Machine-learning estimates, not calculations

Fd-3m Bi2Ir2O7(110) on R-3m SrZrN2(10-14); ML-r2SCAN+rVV10 (remark: this method failed a lab check: work of separation); work of separation 2.56 J/m²
orthorhombic TiSi(110) on top of cubic CsBr(110); ML-r2SCAN+rVV10 (remark: this method failed a lab check: work of separation); work of separation 0.58 J/m²
Be(0001)/Ti-terminated Mn5Si3-type Ti5Si3(10−11) stack; ML-r2SCAN+rVV10 (remark: this method has passed no lab check, and failed one on pairs that react); work of separation 3.01 J/m²
tetragonal YSi2(001) on top of anti-PbCl2-type Cs2S(001); ML-r2SCAN+rVV10 (remark: this method failed a lab check: work of separation); work of separation 0.47 J/m²
hexagonal Re(10-10) on top of orthorhombic SrSnO3(010); ML-r2SCAN+rVV10 (remark: this method failed a lab check: work of separation); work of separation 2.59 J/m²
tetragonal TiAlN2(001) [rock salt (100)] on top of cubic TmMg(110); ML-r2SCAN+rVV10; work of separation 2.25 J/m²
orthorhombic NiGe(101) on top of bcc Ta(110); ML-r2SCAN+rVV10; work of separation 4.24 J/m²
cubic RuAl(100) on top of tetragonal Ca4As2O(001); ML-r2SCAN+rVV10 (remark: this method failed a lab check: work of separation); work of separation 2.39 J/m²